{"formula": "SiAs", "sg": "C2/m, No. 12", "xc": "ML-r2SCAN+rVV10 and r2SCAN", "strongest IR peak position [cm^-1]": 363}
{"formula": "MnV2O6", "sg": "C2/m", "xc": "ML-r2SCAN+U and HSE06", "strongest IR peak position [cm^-1]": 534}
{"formula": "C₁₂H₆Li₂O₄", "sg": "P2₁/c, No. 14", "xc": "ML-r2SCAN+rVV10 and r2SCAN", "strongest IR peak position [cm^-1]": 1718}
{"formula": "ZnV₂O₄", "sg": "I4₁/a, No. 88", "xc": "ML-PBEsol+U", "strongest IR peak position [cm^-1]": 462}
{"formula": "Sm₃SbO₃", "sg": "C2/m, No. 12", "xc": "ML-r²SCAN", "strongest IR peak position [cm^-1]": 347}
{"formula": "Co₂V₂O₇", "sg": "Fd3̄m, No. 227", "xc": "ML-PBEsol+U", "strongest IR peak position [cm^-1]": 298}
{"formula": "Na₅VO₅", "sg": "Cm, No. 8", "xc": "ML-r2SCAN and HSE06", "strongest IR peak position [cm^-1]": 714}
{"formula": "MgTcO3", "sg": "Pnma", "xc": "ML-r2SCAN and HSE06", "strongest IR peak position [cm^-1]": 562}
{"formula": "VAgSb₂O₈", "sg": "P1̄, No. 2", "xc": "ML-r2SCAN+U and HSE06", "strongest IR peak position [cm^-1]": 603}
{"formula": "Hf2(SeO3)2(SeO4)", "sg": "C2/c", "xc": "ML-r²SCAN", "strongest IR peak position [cm^-1]": 691}
{"formula": "K₂CuF₄", "sg": "C2/m, No. 12", "xc": "ML-r²SCAN", "strongest IR peak position [cm^-1]": 415}
{"formula": "TlNaCl₃", "sg": "P2₁/m, No. 11", "xc": "ML-r2SCAN+rVV10 and r2SCAN", "strongest IR peak position [cm^-1]": 212}
{"formula": "Ba3SrSb2O9", "sg": "P-1", "xc": "ML-r²SCAN", "strongest IR peak position [cm^-1]": 545}
{"formula": "Ba₄Ti₃O₁₀", "sg": "Pmm2, No. 25", "xc": "ML-PBEsol+U", "strongest IR peak position [cm^-1]": 157}
{"formula": "Ca₃LuScFeO₁₁", "sg": "P2₁, No. 4", "xc": "ML-r2SCAN+U and HSE06", "strongest IR peak position [cm^-1]": 412}
{"formula": "CdIn₂GeP₄", "sg": "I4̄2m, No. 121", "xc": "ML-r2SCAN+rVV10 and r2SCAN", "strongest IR peak position [cm^-1]": 332}